Surrogate-model predictions for possibly hypothetical materials (not calculations)

tetragonal ordered Na0.5K0.5HBr2 in P-4m2, no. 115 was studied in ML-r2SCAN+rVV10, where its hole effective mass equals 2.13 m_e.

Within ML-r2SCAN+rVV10, rhombohedral Sr2SeBr2 in R-3m, no. 166 is found to have a hole effective mass of 1.65 m_e.

Within ML-r2SCAN+rVV10, orthorhombic rubidium tetrafluoroberyllate in Pnma, no. 62 is found to have a hole effective mass of 13.7 m_e.

Within ML-r2SCAN+rVV10, Cd2GeTeSe3 in P1 is found to have a hole effective mass of 0.61 m_e.

Within ML-r2SCAN+rVV10, monoclinic AgYBaTe3 in C2/m, no. 12 is found to have a hole effective mass of 0.46 m_e.

Within ML-r2SCAN+rVV10, Ba2HfSe2S2 in P-31m is found to have a hole effective mass of 0.76 m_e.

triclinic O13H16N2S in P-1, no. 2 was studied in ML-r2SCAN+rVV10, where its hole effective mass equals 34 m_e.

Within ML-r2SCAN+rVV10, monoclinic ordered In1.75Ga0.25Se2.5S0.5 in Cm, no. 8 is found to have a hole effective mass of 1.46 m_e.

Within ML-r2SCAN+U+rVV10, trigonal CrSrTlCl6 in P-31c, no. 163 is found to have a hole effective mass of 1.82 m_e.

Within ML-r2SCAN+rVV10, orthorhombic TcCs2Br6 in Pna2_1, no. 33 is found to have a hole effective mass of 5.4 m_e.

Within ML-r2SCAN, In7RhGeS8 in F-43m is found to have a hole effective mass of 2.89 m_e.

Within ML-r2SCAN, rhombohedral CeSn2BeO6 in R3, no. 146 is found to have a hole effective mass of 4.6 m_e.